Approximate values from a learned model for real and hypothetical materials (not first-principles results).

Calculations on the (0001) surface plane of La3 Sb2 Se1 (#146) with ML-PBEsol yield a surface energy of 0.95 J/m2.
Calculations on the (010) surface plane of As3 Cs5 Ti1 (#14) with ML-r2SCAN yield a surface energy of 0.22 J/m2.